Machine-learning estimates, not calculations

{"formula": "film of LaTe(100) on SiO₂(001) (I4̄2d)", "xc": "estimated r2SCAN+rVV10", "remark": "this method failed a lab check: work of separation", "work of separation [J m⁻²]": 1.7}
{"formula": "film of ZrC(100) on SrGa₂Te₄(110)", "xc": "estimated r2SCAN+rVV10", "remark": "this method failed a lab check: work of separation", "work of separation [J m⁻²]": 0.7}